Estimates, from a fitted model

For each compound: ML-estimated highest zone-centre phonon frequency [cm⁻¹]; ML-estimated linear thermal expansion coefficient [×10⁻⁶ K⁻¹]; ML-estimated mean atomic volume [Å³]; ML-estimated thermal conductivity [W/(m K)]
Cs10GaFe6F31 is 590, 23.6, 18.40, 1.43
Ge0.9Sb0.1Te is 180, 15.2, 27.7, 1.18
RhGe0.9Si0.1 is 340, 12.4, 14.74, 10.1
LuCuGe is 220, 13.1, 17.74, 9.2
K2Mn(SbO4)2 (P-1) is 790, 13.0, 14.78, 2.31
Cs2Co(WO4)2 is 950, 15.8, 17.48, 1.54
C2HgS2Ta2 is 810, 8.4, 15.89, 10.1
Bi0.7Sb1.3Te3 is 150, 16.2, 32.4, 1.20